Output of a DFT surrogate:

ML-r2SCAN+U run on TeSrV4O10 (Amm2) finished: elastic modulus c66 = 34.9 GPa
ML-r2SCAN meta-GGA run on Ac1 O6 Sr2 Ta1 (C2/m, no. 12) finished: elastic modulus c66 = 26.5 GPa
ML-r2SCAN meta-GGA run on Al2 B2 Sc3 (Cmmm, no. 65) finished: elastic modulus c66 = 113.9 GPa
ML-r2SCAN meta-GGA run on TaZn6O7 (P4/mbm) finished: elastic modulus c66 = 49.9 GPa
ML-r2SCAN meta-GGA run on Cd1 O13 S4 (Amm2, no. 38) finished: elastic modulus c66 = 11.5 GPa
ML-r2SCAN+rVV10 run on H5 I1 O3 Ti10 (P-1, no. 2) finished: elastic modulus c66 = 62.7 GPa
ML-r2SCAN meta-GGA run on Ni2 Sn1 Zr2 (P4/mbm, no. 127) finished: elastic modulus c66 = 72.7 GPa
ML-r2SCAN meta-GGA run on Sr2CoAl4Ge2 (I4/mmm) finished: elastic modulus c66 = 56.1 GPa
ML-r2SCAN meta-GGA run on Co21CuNi7Ge3O48 (P1) finished: elastic modulus c66 = 92.0 GPa
ML-r2SCAN meta-GGA run on In1 Ni1 S2 (Cc, no. 9) finished: elastic modulus c66 = 23.4 GPa
ML-r2SCAN meta-GGA run on TlV3Se6 (P-1) finished: elastic modulus c66 = 17.6 GPa
ML-r2SCAN meta-GGA run on potassium manganese(II) phosphate (Pnma, no. 62) finished: elastic modulus c66 = 28.7 GPa
ML-r2SCAN meta-GGA run on Pd4 Sc4 Sn1 Zn4 (C2/m, no. 12) finished: elastic modulus c66 = 42.9 GPa
ML-r2SCAN meta-GGA run on Au1 Ca2 Ge3 Zn4 (P-4m2, no. 115) finished: elastic modulus c66 = 29.2 GPa
ML-r2SCAN meta-GGA run on Ag1 Ca5 Pt2 (I4/mcm, no. 140) finished: elastic modulus c66 = 23.0 GPa
ML-r2SCAN meta-GGA run on Hf2 Sc3 Zr1 (P21/m, no. 11) finished: elastic modulus c66 = 40.6 GPa